# Learned estimates of DFT results for materials that may not exist

AuIrS₄ in P2/m by ML-r²SCAN -> average electron effective mass 0.5 m_0
C₇H₅ReN₂O in P2₁/c by ML-r2SCAN+rVV10 -> average electron effective mass 5 m_0
Tl₂Mo₂TeO₉ in C2/c by ML-r2SCAN+rVV10 -> average electron effective mass 2.8 m_0
SnMg₇Te₈ in R3m by ML-r2SCAN+rVV10 -> average electron effective mass 0.5 m_0
FrHgFeF6 in Imma by ML-r2SCAN+U -> average electron effective mass 1.5 m_0
K₅H₃Br₂ in C2/m by ML-r2SCAN+rVV10 -> average electron effective mass 0.8 m_0
LiB₉Te in R3̄m by ML-r²SCAN -> average electron effective mass 0.4 m_0
Mg₂ZnO₃ in I4/mmm by ML-r²SCAN -> average electron effective mass 0.3 m_0
Rb₃Na₂I₃F₂ in I4/mmm by ML-r2SCAN+rVV10 -> average electron effective mass 0.4 m_0
Sr₂ScMoO₆ in C2/m by ML-r2SCAN+U -> average electron effective mass 0.9 m_0
DyZnAsO in P4/nmm by ML-r²SCAN -> average electron effective mass 0.5 m_0
YBiO₃ in Pm by ML-r²SCAN -> average electron effective mass 0.7 m_0
AgAuBr2 in C2/m by ML-r2SCAN+rVV10 -> average electron effective mass 0.5 m_0
Rb2BaI4 in P213 by ML-r2SCAN+rVV10 -> average electron effective mass 0.7 m_0
SrIrNiHfO₆ in Pma2 by ML-r2SCAN+U -> average electron effective mass 7 m_0
Ca4Ga6O13 in Iba2 by ML-HSE06 with spin-orbit coupling where it matters, over all directions -> average electron effective mass 0.4 m_0
LiAg₇S₂O₂ in P4/n by ML-r²SCAN -> average electron effective mass 0.4 m_0
Mg₄ScBS₆O₂₅ in P2₁/c by ML-r²SCAN -> average electron effective mass 28 m_0
LiTi₃MoO₇ in P1 by ML-r2SCAN+U+rVV10 -> average electron effective mass 6 m_0
BaCaSiO4 in P3m1 by ML-r²SCAN -> average electron effective mass 0.5 m_0
ordered Ga₀.₅Al₀.₅P₆N₁₁ in Pmm2 by ML-r2SCAN+rVV10 -> average electron effective mass 1.2 m_0
RbGeBi₃Br₂O₆ in Amm2 by ML-r²SCAN -> average electron effective mass 0.4 m_0
YbCrF₆ in R3̄ by ML-r2SCAN+U -> average electron effective mass 31 m_0
Be₈Al₈VSi₇N₂₄ in P1 by ML-r2SCAN, without spin-orbit coupling, over all directions -> average electron effective mass 8 m_0